Machine-learning estimates, not calculations

estimated HSE06 gives the F-on-C substitution adjacent to Li substituting for Si in 4H-SiC a stabilization energy of the pair in F_C(+1) + Li_Si(-1) → F_C–Li_Si(0) of 4.54 eV.